Ba3Hf2VO9 (C2/m), at 300 K | ML-r2SCAN+U | isotopically pure lattice thermal conductivity 5.8 W/(m K)
Ac2 Bi1 K3 S6 (C2/m), (001) surface plane | ML-r2SCAN meta-GGA | surface energy 0.43 J/m2
Ga6TeAs4Au2F3 (P21/c) | ML-r2SCAN and r2SCAN+rVV10 | static permittivity 14.0
amorphous Al33.2Y6.8O60 | ML-r2SCAN+rVV10 (remark: a learned potential made the glass) | Young's modulus 142 GPa
LaScO3/La0.5Y0.5ScO3 on Ba0.5Pb0.5TiO3(001) | an ML model of a dielectric-dependent hybrid + SOC (remark: this method failed a lab check) | hole barrier from the first layer into the second 0.00 eV
fcc zirconium, isolated Ge solute atom | ML-r2SCAN meta-GGA | heat of solution from its element -1.08 eV
Al4 Co1 Ni1 Y2 (Amm2) | ML-r2SCAN meta-GGA | energy of formation -0.58 eV/atom
Cr2 W1 (P63/mmc) | ML-optB86b-vdW | energy of formation 0.11 eV/atom
Ca1 O6 Te1 Ti1 (P312), N_Te | ML-r2SCAN with HSE06 band edges (remark: further charges may be stable) | transition level above valence band (0/-1) 2.17 eV
Fm-3m ScSb(100) on Pnna GeSbSe(001) | ML-r2SCAN+rVV10 with HSE06 band edges (remark: this method failed a lab check) | electron barrier 0.38 eV
Ag1 Sr1 Te3 Y1 (Pnma), V_Te, in the growth that favours it most | ML-r2SCAN+rVV10 with HSE06 band edges (remark: further charges may be stable) | formation energy with Fermi level in mid gap 2.51 eV
Hf1 Ni15 Sb4 (P4/mmm), (100) surface plane | ML-r2SCAN meta-GGA | work function 4.43 eV
Mg1 Se3 Si1 (P21/c) | ML-r2SCAN+rVV10 | mean electron mass 0.69 m_e
amorphous GaGeSiSe (atomic ratio Ga:Ge:Si:Se = 23:5:10:62) | ML-r2SCAN+D3 (remark: a learned potential made the glass) | formation energy -0.47 eV/atom
1L-SnS supported on Pd(110) | ML-r2SCAN+rVV10 with HSE06 band edges (remark: this method failed a lab check) | electron barrier 0.95 eV
Al3 Ca1 Ga3 Te11 (P-4m2), (101) surface plane | ML-r2SCAN+rVV10 | surface energy 0.41 J/m2
amorphous Al28.3Mg14.6O57.1 | an ML model of a learned potential | density 2.87 g/cm³
Bi2 O7 W1 (Cm) | ML-r2SCAN+U | energy of formation -1.56 eV/atom
ordered Mg0.5Cd0.5Se (I-42d) | ML-r2SCAN+rVV10 (remark: without LO-TO splitting) | top optical phonon 292 cm-1
Ba2 Ge1 O3 (R3), (01-15) surface plane | ML-r2SCAN+rVV10 | ionization energy 3.22 eV
junction between AlAsSb (18.75% Sb) and In0.1875Al0.8125As0.625Sb0.375, coherently strained to (001)-oriented InP | ML-HSE06 + SOC (remark: this method failed a lab check) | hole barrier from the first layer into the second -0.23 eV
Ba4Sr4V6O19 (R3m), neutral O vacancy, O-rich | ML-r2SCAN meta-GGA | defect formation energy 4.77 eV
amorphous Hf77Nb14Sc9 oxide | ML-r2SCAN+rVV10 (remark: a learned potential made the glass) | Young's modulus 140 GPa
ordered Sr0.75Ba0.25Se0.25S0.75 (Cm) | ML-r2SCAN meta-GGA | shear modulus 30.1 GPa